Machine-learning estimates, not calculations

ordered Hf0.5Zr0.5O2 (Pc), N at the O position adjacent to Zn at the Hf position, ordered alloy by ML-estimated HSE06 -> binding energy of the complex for N_O^+4 + Zn_Hf^-1 → (N_O–Zn_Hf)^+3 (positive if bound) 3.62 eV
gallium phosphide, S at the P position adjacent to interstitial Cl by ML-predicted HSE06 -> binding energy of the complex for S_P^+1 + Cl_i^-1 → (S_P–Cl_i)^0 (positive if bound) 0.69 eV
θ-alumina (C2/m), Ta at the Al position adjacent to interstitial Na by estimated HSE06 (remark: shallow levels aren't counted) -> trap level Et − Ev (+1/0) 5.61 eV
monoclinic HfO2 (P21/c), N on O's site next to interstitial N by surrogate HSE06 -> binding energy of the complex for N_O^-1 + N_i^+2 → (N_O–N_i)^+1 (positive if bound) 1.96 eV
β-gallium oxide, B interstitial migration, +1 charge state by surrogate r²SCAN -> migration barrier 1.4 eV
rutile titanium dioxide, N at the O position adjacent to interstitial H by ML-estimated HSE06 -> binding energy of the complex for N_O^+7 + H_i^+1 → (N_O–H_i)^+8 (positive if bound) -0.02 eV
tetragonal tin monoxide, Mn interstitial migration, +2 charge state by estimated r²SCAN -> migration barrier 0.62 eV
silicon, substitutional Be adjacent to interstitial O by estimated HSE06 (remark: shallow levels aren't counted) -> trap level Et − Ev (0/-1) 0.19 eV
α-quartz GeO2 (P3121), S on O's site next to a vacancy of O by surrogate HSE06 -> binding energy of the complex for S_O^0 + V_O^+2 → (S_O–V_O)^+2 (positive if bound) 0.72 eV
gallium nitride, Li at the Ga position adjacent to Zr at the Ga position by ML-estimated HSE06 (remark: shallow levels aren't counted) -> trap level Et − Ev (0/-1) 0.72 eV
aluminum nitride, Fe at the Al position adjacent to interstitial Cr by ML-predicted HSE06 (remark: shallow levels aren't counted) -> trap level Et − Ev (+3/+2) 0.41 eV
quartz (silica) (P3221), O vacancy adjacent to interstitial Be by surrogate HSE06 (remark: shallow levels aren't counted) -> trap level Et − Ev (+4/+2) 1 eV
C (Fd-3m), P on C's site next to Se on C's site by ML-predicted HSE06 (remark: shallow levels aren't counted) -> trap level Et − Ev (+3/+2) 1.2 eV
hafnium silicate (I41/amd), B at the Si position adjacent to Ga at the Hf position by estimated HSE06 -> binding energy of the complex for Fermi level at the valence band maximum (positive if bound) 0.67 eV
wurtzite ZnO (P63mc), Mg on Zn's site next to interstitial Cr by estimated HSE06 -> binding energy of the complex for Mg_Zn^0 + Cr_i^+3 → (Mg_Zn–Cr_i)^+3 (positive if bound) -0.02 eV
4H-silicon carbide, Be at the Si position adjacent to Sn at the Si position by estimated HSE06 -> binding energy of the complex for Be_Si^0 + Sn_Si^0 → (Be_Si–Sn_Si)^0 (positive if bound) 0.22 eV
tetragonal strontium titanate (I4/mcm), Mg at the Ti position adjacent to Sn at the Sr position by estimated HSE06 -> binding energy of the complex for Mg_Ti^-2 + Sn_Sr^0 → (Mg_Ti–Sn_Sr)^-2 (positive if bound) 0.09 eV
hexagonal lanthanum oxide, Ag interstitial migration, +2 charge state by ML-predicted r²SCAN -> migration barrier 1.05 eV
Si2N2O (Cmc21), Cl on N's site next to Ga on N's site by ML-estimated HSE06 (remark: shallow levels aren't counted) -> trap level Et − Ev (0/-1) 4.79 eV
CuAu-I ordered In0.5Ga0.5As, Nb at the Ga position adjacent to interstitial K, ordered alloy by surrogate HSE06 (remark: shallow levels aren't counted) -> trap depth Ec − Et (+3/+1) 0.6 eV
cubic boron nitride, Lu at the B position adjacent to the N vacancy by estimated HSE06 -> binding energy of the complex for Lu_B^0 + V_N^-1 → (Lu_B–V_N)^-1 (positive if bound) 4.23 eV
α-beryllium oxide, C at the O position adjacent to interstitial Li by surrogate HSE06 (remark: shallow levels aren't counted) -> trap depth Ec − Et (+3/+2) 7.74 eV
cadmium telluride, Ru interstitial migration, +4 charge state by ML-r²SCAN -> migration barrier 1.24 eV
monoclinic zirconia (P21/c), Li at the Zr position adjacent to Ta at the Zr position by ML-predicted HSE06 -> binding energy of the complex for Li_Zr^+1 + Ta_Zr^+1 → (Li_Zr–Ta_Zr)^+2 (positive if bound) 0.02 eV